| Crystal | Symmetry | Method | C33 [GPa] |
|---|---|---|---|
| SmOBr | No. 129 | ML-r²SCAN+rVV10 | 30 |
| UBeP4 | Pbam | ML-r2SCAN | 169 |
| NiPdF4 | P21 | ML-r²SCAN+U | 115 |
| La4Au2In5 | No. 10 | ML-r2SCAN | 83 |
| ScAgGe4 | No. 191 | ML-r2SCAN | 111 |
| MgCo2B6 | No. 71 | ML-r2SCAN | 502 |
| Hf3Co2Mg | P4/mmm | ML-r2SCAN | 155 |
| VPdBi4 | No. 8 | ML-r2SCAN | 79 |